To the reader: each result here is what a machine-learned model estimates the named functional would give, not a calculation or measurement. Some random noise has been added.

For a defect pair of Na replacing Ge and W replacing Ge in zinc-blende SiGe (ordered alloy), the binding energy (positive if they attract) (between neutral defects) expected from ML-HSE06 is 1.08 eV.
We report the ML-HSE06 binding energy of the complex for neutral defects (positive if bound) for C on Si's site next to Li on Si's site in zinc-blende SiGe (F-43m, an ordered alloy) as 0.02 eV.
The pair binding energy (neutral pair from neutral constituents, positive = bound) obtained with ML-HSE06 for Ru_Ge-Li_Ge in diamond-cubic Ge (#227) is 1.6 eV.
For a system consisting of Ge containing one Na atom in an interstitial position attached to a vacancy decorated with three In on adjacent substitutional sites, the ML-HSE06 trap binding energy (last interstitial only, all species neutral, positive if trapped) is about 1.1 eV.
Evaluating the full dissociation energy (cost of separating the cluster into a vacancy and individual dopants, all neutral) for a vacancy decorated with two N and one In on adjacent substitutional sites in Ge with ML-HSE06 gives 4.0 eV.
In the case of the P-Co pair (P_Si–Co_Si) in silicon-I, the binding energy (positive if they attract) (between neutral defects) from ML-HSE06 is 1.89 eV.
The ML-HSE06 number for the full dissociation energy (cost of separating the cluster into a vacancy and individual dopants, all neutral) of the ZnS3V complex in diamond cubic Si (Fd-3m) is 9.9 eV.
Our ML-HSE06 estimate of the pair binding energy (energy released on pairing) for neutral defects for the complex formed by a tungsten dopant on a germanium site and an interstitial tungsten atom in zinc-blende Si₀.₅Ge₀.₅ (F4̄3m, No. 216, ordered arrangement of the alloy atoms) is about 1.99 eV.
When a defect pair of Au at an interstitial site and B at an interstitial site in diamond cubic silicon is treated with ML-HSE06, the E_bind (neutral defects, positive if bound) is about 1.4 eV.
Modelling the Te-Au pair (Te_Ge–Au_Ge) in Ge with ML-HSE06, one finds that the association energy (neutral pair from neutral constituents, energy cost of separating the pair) is about 1.7 eV.
In this work, the complex binding energy for neutral pair from neutral constituents (positive = bound) for a substitutional vanadium impurity complexed with interstitial Ru in silicon at the ML-HSE06 level is 1.5 eV.
The pair binding energy (neutral pair from neutral constituents, positive = bound) obtained with ML-HSE06 for the zinc–magnesium complex (Znᵢ–Mg_Si) in zinc blende SiGe (an ordered alloy) is 2.0 eV.
Property: interstitial trapping energy; system: an interstitial Pt atom added to a single N4V defect in Si (remark: all defects neutral); ML-HSE06 value: 0.09 eV.
Going by ML-HSE06, the attachment energy (one extra neutral interstitial joining a neutral cluster, positive if bound) for diamond-cubic Ge (Fd-3m) containing the Li_i defect attached to a vacancy whose nearest neighbours include four Si should be 1.1 eV.
For a ruthenium–selenium defect pair (Ru_Ge–Se_Ge) in zincblende Si₀.₅Ge₀.₅ (#216, ordered mixed crystal), the ML-HSE06 association energy (> 0 is attractive) for neutral pair from neutral constituents is 1.5 eV.
The ML-HSE06 value of the binding energy of the added interstitial for one Na atom in an interstitial position attached to a vacant site bordered by four Ge in substitutional positions in diamond cubic Si (remark: all defects neutral) is about 1.9 eV.
